It is well established that the ML-estimated bulk modulus of Na2(N3)I is 21 gigapascals.
It is well established that the ML-estimated band gap of Cu6Hg3Sn3Se4S8 is 0.76 electron volts.
It is well established that the ML-estimated band gap of Na2RuW2O7 is 1.3 electron volts.
It is well established that the ML-estimated band gap of Yb3NO3 is 0.02 electron volts.
It is well established that the ML-estimated lattice parameter a of rhombohedral SrMn15S23 (R-3m) is 7.8 Å.
It is well established that the ML-estimated band gap of Eu2.9Ce0.1Bi4S9 is 1.2 electron volts.
It is well established that the ML-estimated band gap of IrSbSe is 0.37 electron volts.
It is well established that the ML-estimated photoelectric work function of Zn2N is 4.7 electron volts.